1. orthorhombic TmPtGa(001) surface (Pnma): ML-DFT (r2SCAN) surface energy per unit area 1.63 J m⁻²
2. tetragonal InGaS2(112) surface (I4/mcm): ML-DFT (r2SCAN) surface energy per unit area 0.23 J m⁻²
3. tetragonal Na2BeSiO4(112) surface (I-4): ML-r2SCAN+rVV10 surface energy per unit area 1.26 J m⁻²
4. Sr2GaMoO5N (Cc), (010) surface: ML-DFT (r2SCAN) surface energy per unit area 0.94 J m⁻²
5. monoclinic Ni2Rh3(001) surface (C2/m): ML-DFT (r2SCAN) surface energy per unit area 2.38 J m⁻²
6. orthorhombic Tl2CdCl4(013) surface (Pnma): ML-r2SCAN+rVV10 surface energy per unit area 0.25 J m⁻²
7. trigonal Cd3SSe2(11-21) surface (P3m1): ML-r2SCAN+rVV10 surface energy per unit area 0.60 J m⁻²
8. Ag2MgSiTe4 (I-42m), (110) surface: ML-DFT (r2SCAN) surface energy per unit area 0.37 J m⁻²
9. orthorhombic Ti7WMnO(001) surface (C2221): ML-DFT (r2SCAN) surface energy per unit area 2.19 J m⁻²
10. hexagonal CaPd3Ga2(21-30) surface (P6/mmm): ML-DFT (r2SCAN) surface energy per unit area 1.33 J m⁻²
11. cubic Ta3Al2Se(111) surface (P4132): ML-DFT (r2SCAN) surface energy per unit area 1.64 J m⁻²
12. tetragonal NdThSb2(001) surface (I41/amd): ML-r2SCAN+rVV10 surface energy per unit area 0.78 J m⁻²
13. triclinic C15H17N3O(10-1) surface (P-1): ML-r2SCAN+rVV10 surface energy per unit area 0.12 J m⁻²
14. cubic Zr4Ni5Sn4(210) surface (P-43m): ML-DFT (r2SCAN) surface energy per unit area 1.93 J m⁻²
15. tetragonal AgCuHgSnTe4(123) surface (I-4): ML-DFT (r2SCAN) surface energy per unit area 0.32 J m⁻²
16. monoclinic Cu8Pd21Pt7(010) surface (C2/m): ML-DFT (r2SCAN) surface energy per unit area 1.80 J m⁻²
17. monoclinic Pd2AlTe3(201) surface (Cc): ML-r2SCAN+rVV10 surface energy per unit area 0.56 J m⁻²
18. monoclinic Lu2GeO5(100) surface (P21/c): ML-DFT (r2SCAN) surface energy per unit area 0.91 J m⁻²
19. cubic B8SbAs7(110) surface (F-43m): ML-DFT (r2SCAN) surface energy per unit area 1.43 J m⁻²
20. orthorhombic Zr13Ge3B20(010) surface (Pmmm): ML-DFT (r2SCAN) surface energy per unit area 1.67 J m⁻²
21. hexagonal BaAg3Zn2(10-10) surface (P6/mmm): ML-r2SCAN+rVV10 surface energy per unit area 0.91 J m⁻²
22. monoclinic Ni8AgIr3Pd3Au(001) surface (Cm): ML-DFT (r2SCAN) surface energy per unit area 1.21 J m⁻²
23. rhombohedral Na5Ca2(01-18) surface (R-3m): ML-DFT (PBEsol) surface energy per unit area 0.30 J m⁻²
24. monoclinic BiHgO2F(101) surface (P21/m): ML-r2SCAN+D4 surface energy per unit area 0.39 J m⁻²
25. orthorhombic Pd2Te2S(001) surface (Pmmn): ML-r2SCAN+rVV10 surface energy per unit area 0.22 J m⁻²
26. monoclinic Bi3Te4(100) surface (C2/m): ML-r2SCAN+rVV10 surface energy per unit area 0.24 J m⁻²
27. LuScTc2 (Fm-3m), (311) surface: ML-DFT (PBEsol) surface energy per unit area 1.60 J m⁻²
28. triclinic Y2Hf3SiSnO13(010) surface (P-1): ML-r2SCAN+rVV10 surface energy per unit area 1.46 J m⁻²
29. Ta4Ir5 (I4/mmm), (102) surface: ML-DFT (r2SCAN) surface energy per unit area 2.78 J m⁻²
30. V2O3F4 (Pcca), (010) surface: ML-r2SCAN+rVV10 surface energy per unit area 0.16 J m⁻²
31. rhombohedral Gd3InO6(11-23) surface (R-3): ML-DFT (r2SCAN) surface energy per unit area 1.26 J m⁻²
32. orthorhombic CdSeO3(001) surface (Pnma): ML-r2SCAN+rVV10 surface energy per unit area 0.56 J m⁻²